Neural-network predictions for real and hypothetical materials (not calculations)

Task: estimate the ML-r²SCAN result for the (01-11) Ag2Cu3In15La10 surface (space group P-3m1, #164).
Answer: work function 3.37 eV

Task: estimate the ML-r²SCAN result for Sn3Fe8Al16Mn7 (space group I4/mmm, #139).
Answer: plasma frequency 2.59 eV

Task: estimate the ML-r²SCAN+rVV10 result for P6/mmm LaCu2(10-11) on I-4 ZnIn2Se4(100) (remark: this method failed a lab check).
Answer: work of separation 1.73 J/m²

Task: estimate the ML-HSE06 result for vanadium on the Na site in NaErPO4F (space group C2/m, #12) (remark: further charges may be stable; 4f levels left out).
Answer: transition level above valence band (0/-1) 6.53 eV

Q: What does an ML model of a dielectric-dependent hybrid + SOC give for PbHf0.75Ti0.25O3/BaZr0.75Sn0.25O3 on BaZr0.5Sn0.5O3(001) (remark: this method failed a lab check)?
A: The hole barrier from the first layer into the second is 1.08 eV.

Task: estimate the ML-r²SCAN+rVV10 result for the Pt(111)–Al-terminated Nb2AlC(0001) (211 MAX type) interface (remark: this method failed a lab check).
Answer: work of separation 4.99 J/m²

Q: What does ML-r²SCAN with HSE06 band edges give for a missing Se atom (VSe) in BeZn3Se4 (space group R3m, #160) (remark: further charges may be stable)?
A: The transition level above valence band (0/-1) is 2.29 eV.

Task: estimate the ML-r²SCAN result for YSi2Ge2 (space group P4/nmm, #129).
Answer: bulk modulus 84 GPa

Q: What does ML-r²SCAN give for melt-quenched amorphous HfO2-SnO2 (molar ratio 51:49) (remark: a learned potential made the glass)?
A: The static dielectric constant is 16.5.

Q: What does ML-r²SCAN+rVV10 give for Ag2HgSnSe4 (space group I-42m)?
A: The formation energy is -0.25 eV per atom.

Q: What does ML-r²SCAN give for a dilute Sn impurity in bcc calcium metal?
A: The heat of solution from its element is -1.38 eV.

Task: estimate the ML-r²SCAN result for Ru4GdCsSi4 (space group P4/mmm, #123).
Answer: formation energy -0.63 eV per atom